- ScZr2N3 in P63mc: ML-r2SCAN G 171 GPa